crystal; symmetry; system; method; remark; result
niobium dihydride on a gallium nitride (0001̄) substrate; -; -; ML-DFT (r2SCAN); -; interfacial energy σ -0.10 J/m²
monolayer zirconium disulfide supported on palladium(111); -; -; ML-r2SCAN+rVV10 with HSE06 band edges; this method failed a lab check; Schottky barrier height for electrons 0.62 eV
AlZn3Ga3Co3Cu7; Fdd2; -; ML-DFT (r2SCAN); -; intraband plasma frequency 3.69 eV
KCr(SO₄)₂; P1̄; -; ML-DFT (r2SCAN); -; valence-band hole effective mass 10.6 m_0
interface of GaP₀.₆₈₇₅As₀.₃₁₂₅ with Ge₀.₆₈₇₅Si₀.₃₁₂₅ (substrate: Ge(110)); -; -; ML-HSE06 + spin-orbit coupling; this method failed a lab check; VBO (GaAs₀.₃₁₂₅P₀.₆₈₇₅ − Si₀.₃₁₂₅Ge₀.₆₈₇₅) -0.57 eV
NiPtIn2; P21/m; neutral Ni vacancy, Ni-rich; ML-DFT (r2SCAN); -; formation enthalpy 0.39 eV
Sc₄TiV₆SnN₉; P6̄m2; -; ML-DFT (r2SCAN); -; intraband plasma frequency 2.30 eV
LiCa2AgB2S6; P21/c; -; ML-hybrid DFT (HSE06); -; estimated band gap E_g 3.41 eV
Pca21 ZrO2(100) on Fm-3m LiI(100); -; -; ML-r2SCAN+rVV10 with HSE06 band edges; -; VBO (ZrO₂ − LiI) -2.18 eV
H28C23N4O14; P-31c; -; ML-r2SCAN+rVV10; -; electron band mass 11.6 m_0
Ag₂BeSnS₄; I4̄; substitutional Pd on the Ag site, Δμ at the growth limit of lowest defect ΔH_f; ML-r2SCAN with HSE06 band edges; further charges may be stable; energy of defect formation with the Fermi level at the gap centre 1.11 eV
CsMgF₃; Pm3̄m; -; ML-DFT (r2SCAN); without LO-TO splitting; top zone-centre optical mode 354 cm⁻¹